Cmcm CrB(021) covered by P41212 TeO2(100) by ML-r²SCAN+rVV10 (remark: this method failed a lab check) → work of separation W_sep 2.90 J/m²
F-43m CdTe(100) covered by P21/c HfO2(10-1) by ML-r²SCAN+rVV10 (remark: this method failed a lab check) → work of separation W_sep 0.66 J/m²
Pnma BaCu2Se2(100) covered by Pnnm Pd2B(101) by ML-r²SCAN+rVV10 (remark: this method failed a lab check) → work of separation W_sep 1.88 J/m²
Pnma Sn2S3(001) on I-42d ZnCN2(110) by ML-r²SCAN+rVV10 (remark: this method failed a lab check) → work of separation W_sep 0.31 J/m²
Im-3m Na(100) on Fd-3m Pd13Te3(100) by ML-r²SCAN+rVV10 (remark: this method failed a lab check) → work of separation W_sep 1.73 J/m²
P-6m2 WC(10-11) covered by Pm-3m Pd3Sn(111), lattice match 2 by ML-r²SCAN+rVV10 (remark: this method failed a lab check) → work of separation W_sep 3.58 J/m²
Pnma TiSi(210) on F-43m InSb(111)A by ML-r²SCAN+rVV10 (remark: this method failed a lab check) → work of separation W_sep 1.24 J/m²
Ia-3 Lu2O3(110) covered by I-4 ZnIn2Se4(100) by ML-r²SCAN+rVV10 (remark: this method failed a lab check) → work of separation W_sep 0.43 J/m²
Pnma SrCaGe(001) covered by Pm-3m HfRu(100) by ML-r²SCAN+rVV10 (remark: this method failed a lab check) → work of separation W_sep 2.24 J/m²
Pnnm Pd2B(101) covered by Fd-3m YPt2(110) by ML-r²SCAN+rVV10 (remark: this method failed a lab check) → work of separation W_sep 3.23 J/m²
I41/amd TiO2(112) covered by Ama2 Sr2SnS4(100) by ML-r²SCAN+rVV10 (remark: this method failed a lab check) → work of separation W_sep 0.50 J/m²
P63mc GaN(11-20) covered by Pnma Co2Si(101) by ML-r²SCAN+rVV10 (remark: this method failed a lab check) → work of separation W_sep 2.54 J/m²
P63/mmc MoS2(0001) covered by Fm-3m MgS(100), lattice match 2 by ML-r²SCAN+rVV10 (remark: this method failed a lab check) → work of separation W_sep 0.33 J/m²
P41212 SiO2(001) covered by Ia-3 Sc2O3(110) by ML-r²SCAN+rVV10 (remark: this method failed a lab check) → work of separation W_sep 2.53 J/m²
Fm-3m MgO(100) covered by P42/mnm IrO2(110), lattice match 2 by ML-r²SCAN+rVV10 (remark: this method failed a lab check) → work of separation W_sep 1.22 J/m²
Pm-3m BaSnO3(100) covered by Fm-3m PbSe(100), lattice match 3 by ML-r²SCAN+rVV10 (remark: this method failed a lab check) → work of separation W_sep 1.06 J/m²